# Surrogate-model predictions (not calculations)

We ran ML-DFT (r2SCAN) on a (110)-oriented ordered Hf0.125Ti0.875N surface (space group Fm-3m) and found that its adsorption energy of H by r2SCAN is -1.0 eV.